However they are worded, all statements below give machine-learned estimates of the named method's results, not calculations or measurements. Some random noise has been added.

With the ML-predicted HSE06 functional, the total neutral-cluster binding energy for the Ge3V cluster in Si works out to about 1.14 eV.
For the As_O substitutional defect next to a single Cl atom replacing O in HfSiO4 (I41/amd), the binding energy (energy released when two neutral defects form a neutral pair) at the ML-predicted HSE06 level of theory is about 4.0 eV.
Modelling an interstitial Pt atom with C at an interstitial site as its nearest neighbour in wurtzite BeO with ML-predicted HSE06, one finds that the defect-pair binding energy (all species neutral, positive for attraction) is 6.2 eV.
In this work, the interstitial trapping energy for the Ru interstitial added to the As3V complex in Ge (remark: all defects neutral) at the ML-predicted HSE06 level is about 3.2 eV.
Property: interfacial segregation energy; system: the In_Si substitutional defect at the V3Ge (relaxed from COD 1538974)/Si(110) interface (remark: an idealized interface); ML-predicted r2SCAN value: about -1.0 eV.
In this work, the neutral binding energy (referenced to the two isolated neutral defects, positive if pairing is favoured) for B substituting for Ge with an extra Zn atom between lattice sites as its nearest neighbour in SiGe, ordered as zinc blende (the real alloy is random) at the ML-predicted HSE06 level is 1.3 eV.
The ML-predicted r2SCAN prediction for the segregation energy (energy change on moving the dopant from inside the semiconductor to its most stable interface site) of Se at a site normally held by Si at the interface that Si(001) forms with TiRu (relaxed from COD 1537946) (remark: an idealized interface) is about -1.62 eV.
The neutral-pair binding energy obtained with ML-predicted HSE06 for interstitial Ag and a single O atom replacing Si on neighbouring sites in SiGe, ordered as zinc blende (the real alloy is random) is about 1.32 eV.
We report the ML-predicted r2SCAN segregation energy (final minus initial energy as the dopant leaves the semiconductor interior for the best interface site) for Ga on the Si sublattice in the interfacial region of VRh3/Si(111) (remark: an idealized interface) as -0.7 eV.
